Estimates, from a fitted model

# ML-estimated formation enthalpy [eV/atom]; ML-estimated thermal conductivity [W/(m K)]; ML-estimated bulk modulus K [GPa]; ML-estimated volume per atom [Å³]; ML-estimated melting point [K]
Cs2W2O7, -2.32 1.29 40 17.43 1105
HfAl2.4Zn0.6, -0.44 37.5 110 16.94 1603
FeBrSe, -0.55 3.33 21 23.6 886
Rb0.9Cs1.1TeBr6, -1.17 0.397 13 36.0 933
Tb0.1Ca0.9C2, -0.17 7.2 60 16.24 1525
Ca7Ag3, -0.22 43.3 28 33.0 843
Sr2SnGe2O7 (space group P-421m, #113), -2.42 1.57 71 15.87 1470
YAs3Ir9, -0.34 6.4 250 15.39 1887
NiAs2S6 (space group C2/c, #15), -0.21 3.67 29 20.2 761
Ta0.59Ru1.41 (space group P4/mmm, #123), -0.22 27.2 280 14.77 2328
CeEuO3, -3.65 3.50 130 15.26 2441
BaSb, -1.13 1.44 31 41.2 1451
Nd4GeSe8, -1.78 0.81 61 25.6 1582
Cd0.3Sr0.7F2, -3.65 2.17 74 14.83 1510
Zr0.4Hf0.6C0.74O0.14, -1.39 31.0 220 13.18 3394
FeRe4Pt6, -0.14 22.0 300 14.52 2091
VGaO4, -2.29 3.86 110 11.91 1305
Rb2TiF6 (space group Fm-3m, #225), -3.43 1.59 22 16.70 849
Mg4Cd3Se7, -1.13 2.94 51 26.8 1449
LuPSe4, -0.93 2.12 34 25.9 1186
Ni2SeO12Re2, -1.36 2.50 54 13.15 1057
Mg0.97P0.03, -0.06 74 38 22.9 880
HfIn1.65Pd1.35, -0.63 15.5 130 18.85 1535
MnFeO3, -1.87 6.5 180 10.22 1671